Estimates for ideal, clean interfaces

{"formula": "Cr3C(010) (Pnma)/Te2O5(100) (P2_1) stack", "xc": "ML-r2SCAN+rVV10", "remark": "this method failed a lab check: work of separation", "work of separation [J m-2]": 4.72}
{"formula": "Ir(100) (Fm-3m)/ZnSe(100) (F-43m) stack", "xc": "ML-r2SCAN+rVV10", "remark": "this method failed a lab check: work of separation", "work of separation [J m-2]": 2.47}
{"formula": "I4/mcm Nb5Si3(100) on Im-3m W(100)", "xc": "ML-r2SCAN+rVV10", "work of separation [J m-2]": 5.04}
{"formula": "BaGeF6(10-10) (R-3m)/HfO2(001) (P4_2/nmc) stack", "xc": "ML-r2SCAN+rVV10", "work of separation [J m-2]": 0.42}
{"formula": "NdB6(111) (Pm-3m)/NaBiO3(0001) (R-3) stack", "xc": "ML-r2SCAN+rVV10", "remark": "this method failed a lab check: work of separation", "work of separation [J m-2]": 2.88}
{"formula": "TiSi2(001) (Fddd)/MgV2O6(001) (C2/m) stack", "xc": "ML-r2SCAN+rVV10", "remark": "this method failed a lab check: work of separation", "work of separation [J m-2]": 1.35}
{"formula": "LuRh2(111) (Fd-3m)/KF(100) (Fm-3m) stack", "xc": "ML-r2SCAN+rVV10", "remark": "this method failed a lab check: work of separation", "work of separation [J m-2]": 0.97}
{"formula": "Ir(100) (Fm-3m)/V2B3(010) (Cmcm) stack", "xc": "ML-r2SCAN+rVV10", "work of separation [J m-2]": 6.09}
{"formula": "Ir3Ge7(100) (Im-3m)/MoB(001) (I4_1/amd) stack", "xc": "ML-r2SCAN+rVV10", "work of separation [J m-2]": 2.54}
{"formula": "interface between Al(111) and CaZrO3(001)", "xc": "ML-r2SCAN+rVV10", "remark": "this method failed a lab check: a work of adhesion's change between two substrates", "work of separation [J m-2]": 1.16}
{"formula": "AlN(0001)B (P6_3mc)/Cu2O(111) (Pn-3m) stack", "xc": "ML-r2SCAN+rVV10", "work of separation [J m-2]": 2.46}
{"formula": "P63/mmc AlTi4N3(0001) on P63/mmc WSe2(0001)", "xc": "ML-r2SCAN+rVV10", "remark": "this method failed a lab check: work of separation", "work of separation [J m-2]": 1.68}
{"formula": "Nb2Se(100) (C2/m)/InSe(0001) (R3m) stack", "xc": "ML-r2SCAN+rVV10", "remark": "this method failed a lab check: work of separation", "work of separation [J m-2]": 0.77}
{"formula": "La(111) on YF3(111) (β-YF3 structure)", "xc": "ML-r2SCAN+rVV10", "remark": "this method failed a lab check: a work of adhesion's change between two substrates", "work of separation [J m-2]": 1.01}
{"formula": "Cd(10-10) (P6_3/mmc)/KAgO(101) (I4/mmm) stack", "xc": "ML-r2SCAN+rVV10", "remark": "this method failed a lab check: work of separation", "work of separation [J m-2]": 0.63}
{"formula": "Co(110) (Fm-3m)/OsSb2(010) (Pnnm) stack", "xc": "ML-r2SCAN+rVV10", "remark": "this method failed a lab check: work of separation", "work of separation [J m-2]": 2.15}
{"formula": "Fm-3m Co(110) on R-3m Ti8C5(01-12)", "xc": "ML-r2SCAN+rVV10", "work of separation [J m-2]": 3.55}
{"formula": "Cu(100) (Fm-3m)/CaTe(100) (Fm-3m) stack", "xc": "ML-r2SCAN+rVV10", "remark": "this method failed a lab check: work of separation", "work of separation [J m-2]": 1.06}
{"formula": "Cr2AlC(0001) (P6_3/mmc)/MoO2(010) (P2_1/c) stack", "xc": "ML-r2SCAN+rVV10", "work of separation [J m-2]": 3.62}
{"formula": "PaAs2(001) (P4/nmm)/Ca2ZnN2(001) (I4/mmm) stack", "xc": "ML-r2SCAN+rVV10", "remark": "this method failed a lab check: work of separation", "work of separation [J m-2]": 0.63}
{"formula": "Zn2SnO4(101) (Imma) [spinel (111)]/MgCl2(0001) (P-3m1) stack", "xc": "ML-r2SCAN+rVV10", "work of separation [J m-2]": 0.38}
{"formula": "interface between Ca(111) and NaTaO3(010)", "xc": "ML-r2SCAN+rVV10", "remark": "this method failed a lab check: a work of adhesion's change between two substrates", "work of separation [J m-2]": 1.07}
{"formula": "Ta5Si3(110) (I4/mcm)/GeO2(01-11) (P3_121) stack", "xc": "ML-r2SCAN+rVV10", "remark": "this method failed a lab check: work of separation", "work of separation [J m-2]": 3.7}
{"formula": "Pnma SrNbO3(010) on Fm-3m NbN(100)", "xc": "ML-r2SCAN+rVV10", "work of separation [J m-2]": 1.73}